1. monoclinic UCa₂Cs₃Se₆ (C2/m): ML-r2SCAN+rVV10 F_vib including zero-point energy at 200 K -15.1 meV atom⁻¹
2. monoclinic CoMn₄Cs₂Cl₉F₃ (C2/m): ML-r2SCAN+U+rVV10 F_vib including zero-point energy at 200 K 3.8 meV atom⁻¹
3. SrP3 (C2/m): ML-r2SCAN F_vib including zero-point energy at 200 K 25.0 meV atom⁻¹
4. KRbVS3 (C2/m): ML-r2SCAN+rVV10 F_vib including zero-point energy at 200 K 7.0 meV atom⁻¹
5. tetragonal Sc₂CaBa₃N₅S₂ (I-4m2): ML-r2SCAN F_vib including zero-point energy at 200 K 32.8 meV atom⁻¹
6. tetragonal Bi₂TlO₄I (P4/mmm): ML-r2SCAN F_vib including zero-point energy at 200 K 18.3 meV atom⁻¹
7. triclinic Cu₃VSi₈P₁₂ (P1): ML-r2SCAN F_vib including zero-point energy at 200 K 43.1 meV atom⁻¹
8. rhombohedral Ga₃AgAs₂Se₂ (R3c): ML-r2SCAN F_vib including zero-point energy at 200 K 0.5 meV atom⁻¹
9. orthorhombic C₄H₇ClN₂Ag₂Se₄S (Imma): ML-r2SCAN+rVV10 F_vib including zero-point energy at 200 K 136.4 meV atom⁻¹
10. monoclinic Ag₅Zn₆Ti₅Mg₄ (Pm): ML-r2SCAN F_vib including zero-point energy at 200 K 5.5 meV atom⁻¹
11. LaNiGe3 (I4mm): ML-r2SCAN F_vib including zero-point energy at 200 K 2.1 meV atom⁻¹
12. triclinic Pt₁₂RuOs₃Mn₃ (P-1): ML-r2SCAN F_vib including zero-point energy at 200 K -1.6 meV atom⁻¹
13. tau-boride Co₂₁Ti₂B₆: ML-r2SCAN F_vib including zero-point energy at 200 K 40.7 meV atom⁻¹
14. Bi4SnTe7 (P-3m1): ML-r2SCAN+rVV10 F_vib including zero-point energy at 200 K -31.4 meV atom⁻¹
15. Ba2NaSrTaO6 (P-42m): ML-r2SCAN F_vib including zero-point energy at 200 K 31.4 meV atom⁻¹
16. orthorhombic Cu₃Ca₂O₅ (Cmmm): ML-r2SCAN F_vib including zero-point energy at 200 K 43.6 meV atom⁻¹